In place of calculations or measurements, all entries below give a machine-learned model's estimate of what the named method would yield. Some random noise has been added.

Density functional theory with estimated r2SCAN+rVV10 puts the relaxed work of separation (cost per unit area of detaching the film, with the impurity on the more favourable face) for Mo-ended SrMoO$_{3}$(001) coated with Cd(0001), with F at 6.4 atoms per nm² at the boundary (remark: this method has passed no lab check, and failed one on pairs that react) at about 0.6 J/m2.
Evaluating the interfacial dopant segregation energy for the CoAl/Si(100) interface with a single Zr interstitial (remark: an idealized interface) with estimated r2SCAN gives -2.4 eV.
Result for an extra H atom between lattice sites at the boundary between SiGe(100) and a film of Rh (remark: an idealized interface), estimated r2SCAN level, solute segregation energy (energy with the dopant at its preferred interface site less that with it in the semiconductor): about -1.1 eV.
Going by estimated r2SCAN, the segregation energy (final minus initial energy as the dopant leaves the semiconductor interior for the best interface site) for Ga occupying one Si site at the Si(100) face beneath a layer of YNi (remark: an idealized interface) should be about -1.4 eV.
Result for a substitutional Hf impurity at the N site next to a S interstitial in sinoite (Si2N2O), estimated HSE06 level, pair binding energy (positive means attraction) for neutral pair from neutral constituents: 3.75 eV.
The estimated r2SCAN functional places the relaxed adhesion energy (work per area to split the interface, minimized over which surface keeps the impurity) for Pt(111) on IrO$_{2}$(110) with O at a dose of 8.8e14 cm^-2 trapped beneath the film (remark: not checked against measurements) at 1.30 J/m2.
Q: What is the estimated r2SCAN bulk-to-interface segregation energy for the a-Hf$_{0.7}$Al$_{0.3}$O$_{1.59}$N$_{0.18}$/SiGe(100) interface with interstitial Cu (remark: an idealized interface; a learned potential made the glass)? A: -0.8 eV.
When the Fe_i defect at the YTe/Si(111) interface (remark: an idealized interface) is treated with estimated r2SCAN, the minimum segregation energy (interface minus semiconductor interior, at the most favourable site) is -1.3 eV.
Based on estimated HSE06, the binding energy of the complex (energy cost of separating the pair) for neutral pair from neutral constituents for interstitial Ag next to interstitial Cl in tetragonal SrTiO3 (I4/mcm) is estimated at about 2.7 eV.
Next is B on Ti's site next to Sb on Sr's site in tetragonal SrTiO3 (I4/mcm), where estimated HSE06 puts the binding energy (neutral defects, energy released on pairing) at 3.0 eV.
The predicted total binding energy (energy released on assembling the neutral cluster from isolated neutral defects) for a monovacancy with one Sn and three C substituted in its first shell in diamond-cubic germanium (Fd-3m, #227), using estimated HSE06, is 0.9 eV.
Estimated segregation energy per dopant atom for the Sn-on-Si substitution at the interface of Sc$_{3}$Si$_{5}$ on SiGe(100) (remark: an idealized interface) (estimated r2SCAN): 0.0 eV.
If estimated r2SCAN+rVV10 is used for the Sn(100)/ZrN(001) junction incorporating 14.3 atoms/nm² of H (remark: this method has passed no lab check, and failed one on pairs that react), the resulting impurity-modified work of separation is 1.19 J/m2.
The estimated r2SCAN+rVV10 value of the work of separation (relaxed separated slabs minus the joined interface, per unit area, with the impurity on its preferred side) for La(111) on TaB(111) with Cl at 1/4 monolayer coverage where the two meet (remark: this method has passed no lab check, and failed one on pairs that react) is 2.7 J/m2.
In the case of a single Li adatom as a nearest neighbour of the Ba_Mo substitutional defect in single-layer MoSe$_{2}$, the association energy (energy released on pairing, with all species neutral) from estimated HSE06 is 2.1 eV.
Question: For the TiN(001)/RuSi(110) interface with C at 0.38 monolayer coverage (remark: this method has passed no lab check, and failed one on pairs that react), what is the work of separation after relaxation in estimated r2SCAN+rVV10? Answer: 2.34 J/m2.
Estimated HSE06 predicts the pairing energy for neutral defects (energy cost of separating the pair) for an Ag interstitial paired with a substitutional In impurity in Ge (germanium) to be about 1.18 eV.
